According to ML-r2SCAN, Mg<sub>9</sub>Zr<sub>3</sub>Nb<sub>2</sub>Ni<sub>3</sub>Au<sub>15</sub> in P2 has a bulk modulus B<sub>0</sub> of 121 GPa.
At the ML-r2SCAN+rVV10 with HSE06 band edges level, Fd-3m MgCu2(110) on I4/mmm Sr3Ti2O7(001) (remark: this method failed a lab check) shows an electron Schottky barrier of 0.20 eV.
According to ML-r2SCAN, BaZnSnSe<sub>4</sub> in P4/nbm (for T = 300 K) has a lattice thermal conductivity without isotope scattering of 1.98 W/(m·K).
At the ML-r2SCAN+rVV10 level, BaB<sub>2</sub>Se<sub>6</sub>(001) deposited on Cu<sub>2</sub>SnS<sub>3</sub>(010) (remark: this method failed a lab check) shows a W<sub>sep</sub> of 0.30 J/m^2.
At the ML-r2SCAN+rVV10 with HSE06 band edges level, CoAl(110) deposited on Si<sub>3</sub>N<sub>4</sub>(10−10) (α-silicon nitride type) shows an electron Schottky barrier of 3.92 eV.
According to ML-r2SCAN+U, Li2NiHfO4 in P-6 has a formation energy from the elements of -2.54 eV atom⁻¹.
At the ML-r2SCAN on a learned potential's paths level, diffusion of interstitial gallium in InGaP<sub>2</sub> in P-4m2 (ion charge: 3, path: the easiest) shows an E<sub>m</sub> of 1.11 eV.
According to ML-r2SCAN, Ag<sub>2</sub>SiSe<sub>3</sub> in Cc has a high-frequency dielectric constant of 7.62.
At the ML-r2SCAN with hybrid band edges level, the La<sub>0.9</sub>N<sub>0.1</sub>O<sub>1.6</sub>/Ge insulator-semiconductor interface (remark: a learned potential made the glass; this method failed a lab check) shows an electron injection barrier of 2.58 eV.
At the ML-r2SCAN level, the (10-12) surface plane of Sc<sub>3</sub>CO<sub>2</sub> in P6<sub>3</sub>/mmc shows a surface energy per unit area of 1.51 J/m^2.
According to ML-HSE06, TlAlO<sub>2</sub> in R32 has a predicted bandgap energy of 3.40 eV.
At the ML-r2SCAN level, MgFe2F8 in P21/c (remark: without LO-TO splitting) shows a maximum zone-center phonon frequency (no LO-TO splitting) of 645 cm-1.